CaZrVAsO8 (C2221, No. 20) / ML-r²SCAN+rVV10, without spin-orbit coupling, over all directions / mean electron effective mass 1.75 electron masses
GdScGaSbS6 (Cc, No. 9) / ML-r²SCAN+rVV10 / mean electron effective mass 2.00 electron masses
AlRhZrO5 (P63mc, No. 186) / ML-DFT-r2SCAN / mean electron effective mass 1.61 electron masses
rock-salt CsI / ML-r²SCAN+rVV10 / mean electron effective mass 0.36 electron masses
Ba3V(BO3)3 (R-3, No. 148) / ML-r²SCAN+U / mean electron effective mass 13.8 electron masses
Li3YSi2Ge4N10 (P63, No. 173) / ML-HSE06 with spin-orbit coupling where it matters, over all directions / mean electron effective mass 0.40 electron masses
B8H11F5O3 (P-1, No. 2) / ML-r²SCAN+rVV10 / mean electron effective mass 3.6 electron masses
Te2O6I2F2 (P212121, No. 19) / ML-r²SCAN+rVV10 / mean electron effective mass 1.82 electron masses
Sr3Bi2Nb3O14 (P63/m, No. 176) / ML-DFT-r2SCAN / mean electron effective mass 2.57 electron masses
CaMn2F6 (P-31m) / ML-DFT-r2SCAN / mean electron effective mass 0.57 electron masses
Rb2Gd4MnSe3O18 (Cmc21, No. 36) / ML-DFT-r2SCAN / mean electron effective mass 1.33 electron masses
C7H15IO4 (P21) / ML-r²SCAN+rVV10 / mean electron effective mass 5.7 electron masses
Mg56Si7N48Te (F222, No. 22) / ML-DFT-r2SCAN / mean electron effective mass 0.35 electron masses
K6Sc3CuS8 (Pnma) / ML-r²SCAN+rVV10 / mean electron effective mass 2.50 electron masses
C12H12I2N2Zn (C2/c, No. 15) / ML-HSE06 with spin-orbit coupling where it matters, over all directions / mean electron effective mass 4.9 electron masses
ordered PbSe0.2S0.8 (I4/m, No. 87) / ML-DFT-r2SCAN / mean electron effective mass 0.176 electron masses
HgIn2S4 (P-3m1, No. 164) / ML-r²SCAN+rVV10 / mean electron effective mass 0.180 electron masses
RbScSrBr6 (R3m) / ML-r²SCAN+rVV10 / mean electron effective mass 13.1 electron masses
Sm4O3S4 (Pnnm, No. 58) / ML-r²SCAN+rVV10 / mean electron effective mass 0.57 electron masses
Ag3ScGeO5 (P-1, No. 2) / ML-DFT-r2SCAN / mean electron effective mass 0.49 electron masses
Na7Ti12O28 (P31m, No. 157) / ML-r²SCAN, without spin-orbit coupling, over all directions / mean electron effective mass 9.9 electron masses
Cs3K3MgBr8 (R-3m, No. 166) / ML-r²SCAN+rVV10 / mean electron effective mass 0.42 electron masses
K2Tl2OsO6 (C2/m) / ML-DFT-r2SCAN / mean electron effective mass 0.72 electron masses
CoAuO2 (R-3m, No. 166) / ML-r²SCAN+U / mean electron effective mass 0.77 electron masses
RbCaBr2Cl3 (P42/nbc, No. 133) / ML-r²SCAN+rVV10 / mean electron effective mass 1.13 electron masses
C10H2F4 (P21/c, No. 14) / ML-r²SCAN+rVV10 / mean electron effective mass 3.9 electron masses
C17H15MnF2N2O2 (P-1) / ML-r²SCAN+rVV10 / mean electron effective mass 9.5 electron masses
AgCrAs2S6 (C2/c, No. 15) / ML-r²SCAN+rVV10 / mean electron effective mass 2.06 electron masses
K(H2SeO3)(HSeO3) (P212121, No. 19) / ML-DFT-r2SCAN / mean electron effective mass 3.3 electron masses
Ba4V2SbO10 (R-3c, No. 167) / ML-DFT-HSE06 / mean electron effective mass 7.9 electron masses
TlPuCl6 (P63/mcm) / ML-r²SCAN+rVV10 / mean electron effective mass 14.6 electron masses
Gd4Lu2O9 (P21/c, No. 14) / ML-DFT-r2SCAN / mean electron effective mass 0.98 electron masses